ML-r²SCAN+rVV10 predicts that MgHCl(0001) surface (R-3m, #166) has an ionisation energy of 7.4 eV.
ML-r²SCAN gives Mg8AlSn7Sb16 (I-4, #82) an enthalpy of formation of -0.2 eV/atom.
ML-r²SCAN+U gives Ni3TcO6 (R-3, #148) an enthalpy of formation of -1.3 eV/atom.
ML-HSE predicts that Cs2H2P2O7 (C2/c, #15) has an estimated Eg of 7.1 eV.
ML-HSE06 with spin–orbit coupling gives the Si1−xGex (x = 0.90625)/In0.3125Ga0.6875As0.9375P0.0625 heterojunction, strained to InP (001) (remark: this method failed a lab check) a valence-band offset (first layer minus the second layer) of 0.6 eV.
ML-r²SCAN gives CrCoB (Ima2, #46) an enthalpy of formation of -0.2 eV/atom.
ML-r²SCAN+rVV10 predicts that the 1L-h-BN/Sn(100) interface has an unrelaxed work of adhesion of 0.3 J/m^2.
ML-HSE06 with spin–orbit coupling gives the Al0.875Ga0.125As0.0625Sb0.9375/InAs1−xPx (x = 0.0625) heterojunction, strained to GaAs (001) (remark: this method failed a lab check) a valence-band offset (first layer minus the second layer) of 0.4 eV.
ML-r²SCAN+rVV10 with HSE06 band edges predicts that CuAu(101)/Li2SiO3(100) (lithium metasilicate type) has an n-type Schottky barrier of 3.9 eV.
ML-r²SCAN+rVV10 gives europous bromide (Pnnm, #58) an effective mass (holes) of 38 m₀.
ML-r²SCAN+rVV10 predicts that monolayer MoSe2 on Zn(10-10) has an unrelaxed work of adhesion of 0.4 J/m^2.
ML-r²SCAN+rVV10 gives CaO(100) [Fm-3m] with a PtS(001) [P4_2/mmc] overlayer (remark: this method failed a lab check) an interfacial work of separation of 0.5 J/m^2.